A fitted model's guesses for materials that may not exist (not first-principles results):

When the (0001) Sr2P2S6 surface (space group #148) is calculated with ML-r2SCAN+rVV10, the specific surface energy is 0.16 J/m². We ran ML-DFT (r2SCAN) on a dilute Pt impurity in ω-titanium and found that its solution energy relative to the elemental solute is -1.81 eV. When a neutral vacancy on the Cs sublattice in CsFeO2 (space group #19) (Cs-rich) is calculated with ML-DFT (r2SCAN), the formation energy E_f is 3.72 eV. When Tl2SeO4 (space group Pnma) (at 300 K) is calculated with ML-DFT (r2SCAN), the κ_lat without phonon-isotope scattering is 0.41 W/(m·K). When the (1 1 0) Ba2CeRuO6 surface (space group #225) is calculated with ML-DFT (r2SCAN), the *CH3 adsorption energy ΔE from r2SCAN is 0.13 eV. When the (1 0 0) Y4PtS3 surface (space group #139) is calculated with ML-DFT (r2SCAN), the workfunction is 2.86 eV. We ran ML-DFT (r2SCAN) on KInSb4 (space group #43) and found that its predicted band gap is 0.70 eV. We ran ML-r2SCAN, quasi-harmonic to first order on GeAl4Te8 (space group #216) and found that its r2SCAN-calculated average linear thermal expansivity at T = 300 K is 12.0 ppm/K. When a film of ZnSnF6 (01-12) [R-3] on Rb2Se (111) [Fm-3m] is calculated with ML-r2SCAN+rVV10 with HSE06 band edges, the valence band lineup (ZnSnF6 measured from Rb2Se) is -5.86 eV. When amorphous Al80Si20 oxide is calculated with ML-DFT (r2SCAN) (remark: a learned potential made the glass), the per-atom formation energy is -3.07 eV atom⁻¹. When ordered MgAlSn0.5Ge0.5N3 (space group #145) is calculated with ML-DFT (r2SCAN), the m_h* is 2.47 m_e. We ran ML-r2SCAN with hybrid band edges on the interface between amorphous CaTiO3 and InSb (remark: a learned potential made the glass; this method failed a lab check) and found that its conduction band lineup (CaTiO3 measured from InSb) is 2.76 eV. When La2YV4Sn3 (space group #115) is calculated with ML-DFT (r2SCAN), the ω_p is 1.43 eV. We ran ML-r2SCAN+rVV10 on RbBaAl3Si5O16 (space group #163) and found that its predicted band gap is 5.56 eV. When the In0.25Ga0.75As0.625Sb0.375/Ga0.875In0.125Sb heterojunction grown on In0.75Ga0.25As(110) is calculated with ML-HSE06 + spin-orbit coupling (remark: this method failed a lab check), the conduction band lineup (In0.125Ga0.875Sb measured from In0.25Ga0.75As0.625Sb0.375) is 0.55 eV. When the (0 0 1) Re4NS8Br2 surface (space group #2) is calculated with ML-r2SCAN+rVV10, the valence band maximum below the vacuum level is 6.11 eV.